a-(La2O3)0.418(SiO2)0.34(HfO2)0.156(ZrO2)0.085 by ML-r2SCAN+rVV10 (remark: a learned potential made the glass) -> modulus of elasticity 86 GPa
a-Ge26Si21As26Se27 by ML-r2SCAN+rVV10 (remark: a learned potential made the glass) -> modulus of elasticity 42 GPa
amorphous K38B38Si24 oxynitride with 48% N by ML-r2SCAN+rVV10 (remark: a learned potential made the glass) -> modulus of elasticity 42 GPa
a-(ZrO2)0.58(SiO2)0.197(HfO2)0.187(La2O3)0.036 by ML-r2SCAN+rVV10 (remark: a learned potential made the glass) -> modulus of elasticity 119 GPa